Machine-learning estimates, not calculations

## Sr(10-10) on top of Li2CeP2(0001)
ML-r2SCAN+rVV10 results
remark: this method failed a lab check: work of separation
work of separation: 1.26 J/m²

## I-42d CuInSe2(110) on Fm-3m Rb2O(110)
ML-r2SCAN+rVV10 results
work of separation: 1.07 J/m²

## TaGe2(0001) on top of cubic CuI(110)
ML-r2SCAN+rVV10 results
remark: this method failed a lab check: work of separation
work of separation: 1.15 J/m²

## P63/mmc WSe2(0001) on Cm AlGa3N4(010) [wurtzite (11-20)]
ML-r2SCAN+rVV10 results
work of separation: 0.4 J/m²

## Fm-3m HoTe(100) on I-4 ZnAl2Te4(100)
ML-r2SCAN+rVV10 results
remark: this method failed a lab check: work of separation
work of separation: 0.49 J/m²

## Ta2GaC(0001) on top of ZnF2(101)
ML-r2SCAN+rVV10 results
remark: this method failed a lab check: work of separation
work of separation: 1.84 J/m²

## Fe3Al(110) on top of ZnSnP2(101)
ML-r2SCAN+rVV10 results
remark: this method failed a lab check: work of separation
work of separation: 2.33 J/m²

## Im-3m Ta(110) on P-3m1 SrZn2As2(0001)
ML-r2SCAN+rVV10 results
remark: this method failed a lab check: work of separation
work of separation: 2.4 J/m²

## C2/m BaBiO3(010) on P42/nmc ZrO2(100)
ML-r2SCAN+rVV10 results
work of separation: 1.91 J/m²

## ScB2(11-20) on top of YPt2(100)
ML-r2SCAN+rVV10 results
work of separation: 3.61 J/m²

## CsPbCl3(110) on top of ZnAl2O4(110)
ML-r2SCAN+rVV10 results
work of separation: 0.75 J/m²

## R-3m CaCN2(01-12) on I-42d ZnSnP2(100)
ML-r2SCAN+rVV10 results
work of separation: 0.28 J/m²

## 4H SiC(10-10) on top of LiO(10-10)
ML-r2SCAN+rVV10 results
work of separation: 1.27 J/m²

## Im-3m W(100) on P4/mmm TiAlN2(001) [rock salt (100)]
ML-r2SCAN+rVV10 results
work of separation: 3.8 J/m²

## Ta2N(10-10) on top of YH2(110)
ML-r2SCAN+rVV10 results
work of separation: 2.62 J/m²

## AgMg(110) on Hf-ended HfB2(0001) (aluminium diboride structure)
ML-r2SCAN+rVV10 results
remark: this method has passed no lab check, and failed one on pairs that react
work of separation: 3.01 J/m²

## CuBr(100) on top of BiOI(001)
ML-r2SCAN+rVV10 results
work of separation: 0.38 J/m²

## Cu(110) on top of trigonal SiO2(10-10)
ML-r2SCAN+rVV10 results
remark: this method failed a lab check: work of separation
work of separation: 2.15 J/m²

## Pnnm FeAs2(101) on I4/mcm Ba3TiS5(001)
ML-r2SCAN+rVV10 results
work of separation: 0.92 J/m²

## I4/mmm In(001) on P6/mmm YCo5(10-10)
ML-r2SCAN+rVV10 results
work of separation: 3.14 J/m²

## Ir(110) on top of Co2MnSi(110)
ML-r2SCAN+rVV10 results
work of separation: 5.38 J/m²

## HoTl(100) on top of Ti2O3(01-12)
ML-r2SCAN+rVV10 results
work of separation: 2.8 J/m²

## CoAl(110) on YPO4(100) (zircon structure)
ML-r2SCAN+rVV10 results
remark: this method failed a lab check: a work of adhesion's change between two substrates
work of separation: 0.77 J/m²

## PrCd(100) on top of RbHoS2(11-20)
ML-r2SCAN+rVV10 results
remark: this method failed a lab check: work of separation
work of separation: 1.21 J/m²

## BiTaO4(110) on top of MgSiN2(100)
ML-r2SCAN+rVV10 results
work of separation: 1.6 J/m²

## AuZn(110) on top of Gd2BiO2(103)
ML-r2SCAN+rVV10 results
work of separation: 1.2 J/m²

## Ti3Se4(10-10) on top of Pt2Si(112)
ML-r2SCAN+rVV10 results
work of separation: 1.8 J/m²

## P63/mmc Sr(10-10) on P63/mmc MoSe2(0001)
ML-r2SCAN+rVV10 results
remark: this method failed a lab check: work of separation
work of separation: 0.97 J/m²

## Y(0001) on Ti-ended Ti2GaC(0001) (211 MAX structure)
ML-r2SCAN+rVV10 results
remark: this method has passed no lab check, and failed one on pairs that react
work of separation: 3.02 J/m²

## PtCoO2(01-12) on top of MgSiAs2(001)
ML-r2SCAN+rVV10 results
remark: this method failed a lab check: work of separation
work of separation: 2.24 J/m²

## Mo5Si3(100) on top of Tl2PtCl6(100)
ML-r2SCAN+rVV10 results
remark: this method failed a lab check: work of separation
work of separation: 1.42 J/m²

## Pm-3m NdZn(110) on Fd-3m C(100)
ML-r2SCAN+rVV10 results
remark: this method failed a lab check: work of separation
work of separation: 3.38 J/m²